Predictions of a model fitted to DFT for possibly hypothetical materials (not calculations)

compound; functional; interfacial energy [J/m²]
La3S4/β-Ga2O3(100); ML-r²SCAN; -0.97